Estimated by a model fitted to DFT

- α-quartz SiO2 (P3221), vacancy of Si next to interstitial Fe: ML-predicted hybrid DFT (HSE06) (remark: shallow levels aren't counted) (+1/0) level's depth below the conduction band minimum 5.06 eV
- monoclinic HfO2, F(i)-Li(i) associate: ML-hybrid DFT (HSE06) (remark: shallow levels aren't counted) (+1/0) level relative to the valence band maximum 1.04 eV
- GeO2 (P42/mnm), Fe migration by the interstitial mechanism, rutile, charge +2: estimated DFT (r2SCAN) migration barrier 0.78 eV
- cubic BAs, pair made of boron-site lutetium and boron-site zinc: surrogate hybrid DFT (HSE06) (remark: shallow levels aren't counted) (+1/-1) level's depth below the conduction band minimum 1.55 eV
- Cu2O (Pn-3m), Be on Cu's site next to interstitial Ni: surrogate hybrid DFT (HSE06) complex binding energy (positive = bound) for E_F = E_v + E_g/2 0.43 eV
- cubic GaAs, As(Ga)-Mo(Ga) associate: surrogate hybrid DFT (HSE06) complex binding energy (positive = bound) for As(Ga)^{+2} + Mo(Ga)^{+1} → (As(Ga)–Mo(Ga))^{+3} -0.4 eV
- monoclinic ZrO2, Mn(Zr)-Sr(Zr) associate: surrogate hybrid DFT (HSE06) complex binding energy (positive = bound) for E_F = E_v + E_g/2 0.01 eV
- β-Ga2O3, Ti(Ga)-Cl(i) associate: estimated hybrid DFT (HSE06) complex binding energy (positive = bound) for n-type limit, E_F = E_c 0.37 eV
- 2H-WSe2 (P63/mmc, no. 194), Al(W)-Sn(W) associate: ML-estimated hybrid DFT (HSE06) (remark: shallow levels aren't counted) (-1/-2) level relative to the valence band maximum 0.58 eV
- tetragonal SnO (P4/nmm, no. 129), scandium interstitial migration, +3 charge state: ML-estimated DFT (r2SCAN) migration barrier 0.94 eV
- diamond cubic Si, Na(Si)-Va(Si) associate: surrogate hybrid DFT (HSE06) complex binding energy (positive = bound) for neutral pair from neutral constituents 3.21 eV
- zinc-blende ZnTe (F-43m, no. 216), tellurium-vacancy-assisted migration of tellurium-site sulfur, neutral: ML-predicted DFT (r2SCAN) migration barrier 1.98 eV
- zinc-blende SiC, Ag(Si)-Va(Si) associate: ML-estimated hybrid DFT (HSE06) (remark: shallow levels aren't counted) (-1/-2) level relative to the valence band maximum 1.75 eV
- hexagonal GaN, B(Ga)-Cr(i) associate: ML-estimated hybrid DFT (HSE06) complex binding energy (positive = bound) for B(Ga)^{0} + Cr(i)^{0} → (B(Ga)–Cr(i))^{0} 1.29 eV
- ZrSiO4 (I41/amd), Hf migration by the interstitial mechanism, zircon-type, charge +2: estimated hybrid DFT (HSE06) migration barrier 0.56 eV
- zinc-blende CdTe (F-43m, no. 216), As(Te)-F(i) associate: ML-hybrid DFT (HSE06) complex binding energy (positive = bound) for As(Te)^{-1} + F(i)^{+1} → (As(Te)–F(i))^{0} 0.72 eV
- ordered Hf0.5Zr0.5O2 (Pc, no. 7), Br(O)-Sb(Hf) associate, alloy in an ordered configuration: ML-hybrid DFT (HSE06) (remark: shallow levels aren't counted) (+2/0) level relative to the valence band maximum 3.68 eV
- Si2N2O (Cmc21, no. 36), Al(Si)-Cl(N) associate: estimated hybrid DFT (HSE06) (remark: shallow levels aren't counted) (-1/-3) level relative to the valence band maximum 6.37 eV
- hexagonal La2O3 (P-3m1), Si on La's site next to interstitial N: ML-hybrid DFT (HSE06) complex binding energy (positive = bound) for Si(La)^{+1} + N(i)^{+1} → (Si(La)–N(i))^{+2} 0.67 eV
- beta-Si3N4 (P63/m), Mg on Si's site next to Zr on Si's site: ML-hybrid DFT (HSE06) complex binding energy (positive = bound) for neutral pair from neutral constituents 0.55 eV
- zinc-blende InP (F-43m, no. 216), selenium interstitial migration, neutral: ML-hybrid DFT (HSE06) migration barrier 0.94 eV
- antiferrodistortive SrTiO3, Fe(Sr)-Mg(Ti) associate: ML-hybrid DFT (HSE06) complex binding energy (positive = bound) for neutral pair from neutral constituents 0.93 eV
- bixbyite In2O3 (Ia-3), F on O's site next to Sc on In's site: ML-estimated hybrid DFT (HSE06) complex binding energy (positive = bound) for F(O)^{+1} + Sc(In)^{0} → (F(O)–Sc(In))^{+1} 0.12 eV
- wurtzite AlN (P63mc, no. 186), iron interstitial migration, +1 charge state: ML-estimated DFT (r2SCAN) migration barrier 1.3 eV
- 2H-WS2, Ge(W)-C(i) associate: surrogate hybrid DFT (HSE06) complex binding energy (positive = bound) for neutral pair from neutral constituents 3.05 eV
- zinc-blende ZnS (F-43m, no. 216), antimony interstitial migration, -1 charge state: estimated hybrid DFT (HSE06) migration barrier 0.77 eV
- zinc-blende ZnSe (F-43m, no. 216), carbon interstitial migration, -1 charge state: surrogate DFT (r2SCAN) migration barrier 0.82 eV
- rhombohedral LaAlO3 (R-3c), Si on Al's site next to Sr on Al's site: ML-estimated hybrid DFT (HSE06) (remark: shallow levels aren't counted) (+3/+2) level's depth below the conduction band minimum 5.23 eV
- cubic CaF2, Nb(Ca)-Ta(Ca) associate: estimated hybrid DFT (HSE06) (remark: shallow levels aren't counted) (+5/+4) level relative to the valence band maximum 3.42 eV
- zinc-blende Si0.5Ge0.5, indium replacing silicon neighboring vanadium replacing germanium, alloy in an ordered configuration: ML-hybrid DFT (HSE06) complex binding energy (positive = bound) for n-type limit, E_F = E_c -0.17 eV
- bixbyite Sc2O3, Cd(Sc)-Na(i) associate: ML-hybrid DFT (HSE06) (remark: shallow levels aren't counted) (+1/0) level relative to the valence band maximum 0.73 eV
- corundum (Al2O3), Cu(Al)-Ge(Al) associate: estimated hybrid DFT (HSE06) (remark: shallow levels aren't counted) (+1/0) level relative to the valence band maximum 1.07 eV